Estimated by a model fitted to DFT

{"formula": "trigonal Ti2O(0001) on cubic LuMg(111)", "xc": "ML-r2SCAN+rVV10", "work of separation [J/m²]": 3.25}
{"formula": "Na(110) on NaF(110) (rock salt structure)", "xc": "ML-r2SCAN+rVV10", "remark": "this method failed a lab check: a work of adhesion's change between two substrates", "work of separation [J/m²]": 0.42}
{"formula": "interface between Nb(110) and VN(110)", "xc": "ML-r2SCAN+rVV10", "remark": "this method has passed no lab check, and failed one on pairs that react", "work of separation [J/m²]": 4.3}
{"formula": "rhombohedral Ti8C5(01-12) on tetragonal SrTiN2(001)", "xc": "ML-r2SCAN+rVV10", "remark": "this method failed a lab check: work of separation", "work of separation [J/m²]": 0.9}
{"formula": "tetragonal Nb4O5(100) on hexagonal Mg(0001)", "xc": "ML-r2SCAN+rVV10", "work of separation [J/m²]": 2.06}
{"formula": "cubic LaMg(110) on cubic TaC(100)", "xc": "ML-r2SCAN+rVV10", "work of separation [J/m²]": 2.12}
{"formula": "Bi(0001) on NbC(110) (rock salt structure)", "xc": "ML-r2SCAN+rVV10", "remark": "this method has passed no lab check, and failed one on pairs that react", "work of separation [J/m²]": 1.24}
{"formula": "cubic ZrRh3(110) on cubic SrF2(110)", "xc": "ML-r2SCAN+rVV10", "remark": "this method failed a lab check: work of separation", "work of separation [J/m²]": 1.41}